Learned estimates of DFT results for real and hypothetical materials (not first-principles results)

ML-r²SCAN run on Zr₄IrBi₂ (I4/mcm, No. 140) finished: ε_2^inter(1.25 eV) = 26.3
ML-r²SCAN run on Ca₂Nd₂Ge₃ (Cmcm, No. 63) finished: ε_2^inter(1.25 eV) = 13.4
ML-r²SCAN run on MgCo (Pm-3m) finished: ε_2^inter(1.25 eV) = 26.5
ML-r²SCAN run on NaScAg3Pd (Fmmm) finished: ε_2^inter(1.25 eV) = 20.9
ML-r²SCAN run on Ir5In7 (I4mm) finished: ε_2^inter(1.25 eV) = 27.8
ML-r²SCAN+U run on Sr₂AlPbO₆ (Fm-3m, No. 225) finished: ε_2^inter(1.25 eV) = 0.556
ML-r²SCAN run on CaYCoSn (F-43m, No. 216) finished: ε_2^inter(1.25 eV) = 21.8
ML-r²SCAN run on Ta₆MnP₂ (P-62m, No. 189) finished: ε_2^inter(1.25 eV) = 38.4
ML-r²SCAN run on La₉Al₆In₉TcRh₂ (P-62m, No. 189) finished: ε_2^inter(1.25 eV) = 30.3
ML-r²SCAN run on MoWMn₂ (P4/mmm, No. 123) finished: ε_2^inter(1.25 eV) = 39.3
ML-r²SCAN run on BaGaGe (P-6m2) finished: ε_2^inter(1.25 eV) = 9.7
ML-r²SCAN+rVV10 run on YSbTe (P4/nmm, No. 129) finished: ε_2^inter(1.25 eV) = 9.1
ML-r²SCAN run on Cu₅GeAs (P4/mmm, No. 123) finished: ε_2^inter(1.25 eV) = 12.7
ML-r²SCAN run on Zr₂ZnGe (P2₁/m, No. 11) finished: ε_2^inter(1.25 eV) = 16.8
ML-r²SCAN run on Hf₆Sc₂Al₁₂Cu₁₂Pd (Pmc2₁, No. 26) finished: ε_2^inter(1.25 eV) = 32.6
ML-r²SCAN run on La2RhCu2 (Immm) finished: ε_2^inter(1.25 eV) = 26.7